{"compound": "dimolybdenum nitride (001)/BaSiN2 (010) interface", "method": "ML-r2SCAN+rVV10", "remark": "this method failed a lab check", "work of interfacial separation [J m⁻²]": 0.6}
{"compound": "lithium fluoride (110) with a palladium (111) overlayer", "method": "ML-r2SCAN+rVV10 with HSE06 band edges", "Schottky barrier height for electrons [eV]": 6.5}
{"compound": "sodalite-type Ca4Al6O13", "method": "ML-r2SCAN", "total (electronic + ionic) dielectric constant": 6.4}
{"compound": "F-43m BeTe(100) on F-43m InP(110)", "method": "ML-r2SCAN+rVV10 with HSE06 band edges", "VBO (BeTe relative to InP) [eV]": 0.4}